Estimates for ideal, clean interfaces

Task: estimate the ML-predicted r²SCAN+rVV10 result for P42/mnm CrO2(110) on Fm-3m Pt(100).
Answer: work of separation 1.98 J/m²

Q: What does ML-predicted r²SCAN+rVV10 give for orthorhombic NiSi(001) on a rhombohedral GeTe(11-20) substrate (remark: this method failed a lab check: work of separation)?
A: The work of separation is 1.38 J/m².

Task: estimate the ML-predicted r²SCAN+rVV10 result for Fd-3m LiZn(100) on C2/m Ga2O3(100) (remark: this method failed a lab check: work of separation).
Answer: work of separation 1.23 J/m²

Task: estimate the ML-predicted r²SCAN+rVV10 result for Aem2 Ta3S2(010) on P63mc ZnO(11-20) (remark: this method failed a lab check: work of separation).
Answer: work of separation 0.43 J/m²

Task: estimate the ML-predicted r²SCAN+rVV10 result for cubic Ba2MgWO6(111) on a palmierite-type Ba3V2O8(0001) substrate.
Answer: work of separation 1.66 J/m²

Task: estimate the ML-predicted r²SCAN+rVV10 result for tetragonal MgF2(110) on an orthorhombic In4Te3(010) substrate.
Answer: work of separation 0.27 J/m²

Task: estimate the ML-predicted r²SCAN+rVV10 result for α-BaCu2S2(101) on a hexagonal CdS(10-10) substrate.
Answer: work of separation 1.08 J/m²

Q: What does ML-predicted r²SCAN+rVV10 give for hexagonal SrAg5(10-10) on an orthorhombic Nb2C(100) substrate?
A: The work of separation is 2.49 J/m².

Task: estimate the ML-predicted r²SCAN+rVV10 result for orthorhombic BaSiO3(001) on a tetragonal GeO2(100) substrate.
Answer: work of separation 0.66 J/m²

Q: What does ML-predicted r²SCAN+rVV10 give for monoclinic Pd5B2(100) on a monoclinic Lu2WO6(101) substrate (remark: this method failed a lab check: work of separation)?
A: The work of separation is 1.42 J/m².

Task: estimate the ML-predicted r²SCAN+rVV10 result for Pm-3m ScPd3(100) on Fm-3m Th(100).
Answer: work of separation 3.62 J/m²

Task: estimate the ML-predicted r²SCAN+rVV10 result for hexagonal ZrNi3(0001) on a cubic CeO2(111) substrate (remark: this method failed a lab check: work of separation).
Answer: work of separation 1.96 J/m²

Q: What does ML-predicted r²SCAN+rVV10 give for cubic K2Se(111) on a monoclinic ZnSiO3(100) substrate?
A: The work of separation is 1.19 J/m².

Task: estimate the ML-predicted r²SCAN+rVV10 result for bcc Li(111) on a trigonal MgAl2C2(0001) substrate (remark: this method failed a lab check: work of separation).
Answer: work of separation 1.01 J/m²

Task: estimate the ML-predicted r²SCAN+rVV10 result for Pd(001) on V2C(110) (ζ-Fe2N structure) (remark: this method has passed no lab check, and failed one on pairs that react).
Answer: work of separation 4.56 J/m²

Task: estimate the ML-predicted r²SCAN+rVV10 result for P6/mmm YCu5(0001) on R-3m SnSb2Te4(0001) (remark: this method failed a lab check: work of separation).
Answer: work of separation 1.47 J/m²

Task: estimate the ML-predicted r²SCAN+rVV10 result for Pmmn Cu3Sn(021) on Im-3m Cr(100).
Answer: work of separation 2.73 J/m²

Q: What does ML-predicted r²SCAN+rVV10 give for tetragonal Ti3Ge(110) on an orthorhombic InSbS3(001) substrate (remark: this method failed a lab check: work of separation)?
A: The work of separation is 2.62 J/m².

Q: What does ML-predicted r²SCAN+rVV10 give for the Pd2Si(10−11)/Ga(010) interface (remark: this method has passed no lab check, and failed one on pairs that react)?
A: The work of separation is 2.42 J/m².

Task: estimate the ML-predicted r²SCAN+rVV10 result for trigonal Er2O2Se(0001) on a cubic Si(111) substrate.
Answer: work of separation 1.96 J/m²

Task: estimate the ML-predicted r²SCAN+rVV10 result for hexagonal Ti3Se4(10-10) on a cubic GaSb(110) substrate (remark: this method failed a lab check: work of separation).
Answer: work of separation 0.86 J/m²

Q: What does ML-predicted r²SCAN+rVV10 give for rock-salt InTe(111) on a hexagonal NbAu2(11-20) substrate?
A: The work of separation is 1.79 J/m².

Q: What does ML-predicted r²SCAN+rVV10 give for the LaInO3(100)/Na(110) interface (remark: this method failed a lab check: a work of adhesion's change between two substrates)?
A: The work of separation is 1.16 J/m².

Task: estimate the ML-predicted r²SCAN+rVV10 result for tetragonal Ta3B2(111) on a cubic YPt3(110) substrate.
Answer: work of separation 5.21 J/m²

Q: What does ML-predicted r²SCAN+rVV10 give for fcc Al(111) on a fcc Pt(100) substrate?
A: The work of separation is 5.33 J/m².

Task: estimate the ML-predicted r²SCAN+rVV10 result for Pnnm FeP2(001) on R-3 MgTiO3(01-12).
Answer: work of separation 1.65 J/m²

Q: What does ML-predicted r²SCAN+rVV10 give for hexagonal TaS2(0001) on a rock-salt ThP(100) substrate?
A: The work of separation is 1.54 J/m².

Task: estimate the ML-predicted r²SCAN+rVV10 result for I4/mmm NbGa3(112) on Fm-3m LiBr(100) (remark: this method failed a lab check: work of separation).
Answer: work of separation 0.44 J/m²

Task: estimate the ML-predicted r²SCAN+rVV10 result for cubic LaCd(110) on a tetragonal TaAs(103) substrate.
Answer: work of separation 2.1 J/m²

Task: estimate the ML-predicted r²SCAN+rVV10 result for fcc Pt(110) on a cubic MgAl2O4(100) substrate (remark: this method failed a lab check: work of separation).
Answer: work of separation 1.74 J/m²

Q: What does ML-predicted r²SCAN+rVV10 give for L12 ScRh3(111) on a fluorite-type NiSi2(111) substrate?
A: The work of separation is 3.99 J/m².

Task: estimate the ML-predicted r²SCAN+rVV10 result for hexagonal Dy(0001) on a tetragonal TiGa3(112) substrate.
Answer: work of separation 2.74 J/m²